Estimates, from a fitted model

ML-estimated Poisson coefficient:
C₃Hf₃N₂Nb₂ = 0.21
Zr₀.₉₅La₀.₀₅O₀.₉₁ = 0.28
Tm0.92Sc0.08 (P63/mmc) = 0.23
BCaCoN = 0.26
Ti₂AlC₀.₂₄N₀.₇₆ = 0.20
Ho₂O₇Zr₂ = 0.27
LiAlGe0.75Si0.25 = 0.17
C₂OSi₂ = 0.20
F₂₁Gd₃K₉Sc = 0.29
Ti₃Si₀.₁₉Ge₀.₈₁C₂ = 0.20
Mg₀.₉₅Zn₀.₀₅O = 0.19
Br₃C = 0.27
cubic AlMnPt₂ (Fm3̄m, no. 225) = 0.36
Br₂C₄OV₃ = 0.26
Ce7Ir3 = 0.32